Properties predicted by machine learning (not calculations):

Cmcm MgTi2O5(001) on Cmcm YBO3(100), fit 2; ML-r2SCAN+rVV10 (remark: this method failed a lab check); work of separation per unit area 1.62 J m-2
PbSe2 [Pa-3], O on Se's site, in the growth that favours it most; ML-r2SCAN+rVV10 with HSE06 band edges (remark: further charges may be stable); defect formation energy at mid-gap 0.17 eV
UScTe3 [R-3], (11-20) surface, from the bulk band edges; ML-r2SCAN+rVV10; ionization potential 4.60 eV
HfZr4TiNb4Ir10 [P-6m2]; ML-DFT-r2SCAN; Drude plasma energy ħΩ_p 3.86 eV
cubic BaMoO3(100)/orthorhombic HfGeTe4(010); ML-r2SCAN+rVV10 (remark: this method failed a lab check); work of separation per unit area 0.73 J m-2
BaAc2Al2TiO9 [I41/amd], V_Al migration, ion charge: 2, path: the easiest; ML-r2SCAN on a learned potential's paths; diffusion barrier 2.99 eV
K2BaAuBO3 [P63/mmc]; ML-DFT-PBEsol; bulk modulus B0 35.7 GPa
amorphous Sr58Ta42 oxide; ML-r2SCAN+rVV10 (remark: a learned potential made the glass); formation energy per atom (E_form) -3.25 eV/atom
K2Ca2AsP [P4mm]; ML-DFT-HSE06; predicted VBM–CBM gap 2.32 eV
cubic InAs(111)A/cubic Cu(110), coincidence cell 4; ML-r2SCAN+rVV10 (remark: this method failed a lab check); work of separation per unit area 1.95 J m-2
Na5ICl4 [R-3m], temperature: 300; ML-DFT-r2SCAN; average lattice thermal conductivity κL at 300 K without isotope scattering (Boltzmann transport equation, r2SCAN) 1.31 W/m·K
ZrTe2/1L-BiOBr junction; ML-r2SCAN+rVV10 with HSE06 band edges (remark: this method failed a lab check); Schottky barrier Φn 0.13 eV
Sr2CaPd3O6 [Fmmm], neutral oxygen vacancy, oxygen chemical potential at its upper limit; ML-DFT-r2SCAN; ΔEf 3.06 eV
Bi2ZrSnS6 [P21/m]; ML-DFT-r2SCAN; high-frequency dielectric constant ε∞ (r2SCAN) 10.2
orthorhombic YF3(010) on trigonal SrMg2Sb2(0001); ML-r2SCAN+rVV10 with HSE06 band edges; VBM of YF3 relative to SrMg2Sb2 -7.13 eV
HfMo2/4H-SiC(0001) interface; ML-r2SCAN with HSE06 band edges (remark: this method failed a lab check); Schottky barrier Φn 1.06 eV